Estimates only: a machine-learned model predicted what each named method would give, and no value below is a calculation or measurement. Some random noise has been added.

For TiN (001)/rock salt-structured TaN (001) with 6.5 oxygen atoms per square nanometre between film and substrate (remark: this method has passed no lab check, and failed one on pairs that react), we find the surrogate r²SCAN+rVV10 interfacial work of separation to be 2.11 J/m2.
The surrogate HSE06 binding energy (positive if they attract) (between neutral defects) for a pair made of interstitial Pd and vanadium at the In position in zinc-blende InP is 1.0 eV.
Next is the O_i defect sitting between the V3B2 film and the SiGe (001) surface (remark: an idealized interface), where surrogate r²SCAN puts the dopant segregation energy (best interface site relative to the semiconductor interior, negative if the interface is preferred) at -1.10 eV.
Method: surrogate HSE06; property: association energy (neutral pair from neutral constituents, positive = bound); structure: a vacancy of Sc next to interstitial Au in cubic Sc2O3 (Ia-3); value: about 6.5 eV.
Next is the Co (0001)-on-corundum-structured In2O3 (11-20) interface carrying 4.4e14 atoms/cm² of oxygen (remark: this method failed a lab check: a work of adhesion's change between two substrates), where surrogate r²SCAN+rVV10 puts the relaxed work of separation (impurity left on the energetically preferred surface) at 1.37 J/m2.
